Estimates, from a fitted model

Columns: ML-estimated band gap [eV]; ML-estimated coefficient of thermal conductivity [W/(m K)]; ML-estimated shear modulus [gigapascals]
Sr2PtO3: 1.52 3.73 62
TbTeBr: 1.97 1.45 14.6
Na0.98K0.02Nb2PS10: 1.77 1.47 12.5
Sc0.24B0.76P: 1.19 25.1 87
Mg0.95Ni0.05F2 (P4_2/mnm, No. 136): 9.12 12.9 57
Ga2AgS2.1Se1.4: 2.43 0.83 21.9
Ge0.09Ti0.91O2: 3.24 4.30 82
PrBa2CoO5: 1.53 1.61 41.7
PSPt: 1.22 8.5 53
MnCl0.04Br1.96: 5.00 1.88 10.1
EuHg0.98Zn0.02SnS4: 2.13 0.88 18.0
Ge0.84Sn0.16O: 2.35 2.17 28.6
GaAs0.88Sb0.12: 1.09 12.7 44.2
Ce4GaNdS9: 1.80 0.89 32.1
ZrS1.25Se0.75: 1.51 6.5 25.1
Cd0.95Mg0.05Se: 1.89 4.15 15.2
CoInAlTe4: 1.18 1.66 17.8
Mg3Hg0.71Cd0.29Te4: 1.93 1.33 12.9
Mg4PdO6: 2.42 5.3 85
SrMnCo3SO5: 1.58 2.20 39.9
CeRb2P2O8 (P21/c): 2.47 2.37 25.1
Y4GaSbO9: 4.02 1.86 53
Ba2CoO2Cl2: 3.14 1.80 28.2
Mg2SbTe2: 1.19 1.31 17.3
Ge0.18Pb0.82Se: 0.28 0.84 22.8
ZnIn4As4S: 0.76 5.00 28.0
Mg3SeO6: 4.68 4.42 70
Ba0.75Eu0.25Se3 (P-42_1m, No. 113): 1.34 0.64 16.2
Ba3CuBi3Br3O7: 1.97 1.22 21.2
SbTeBr: 1.35 1.04 11.4
Ba2Mg(InO3)2: 3.26 2.58 49.3
FeSn2(SN)2: 1.22 5.7 41.4